amorphous Ge32As4Se55S9
functional: ML-HSE06
remark: a learned potential made the glass
predicted Eg (without band tails): 2.23 eV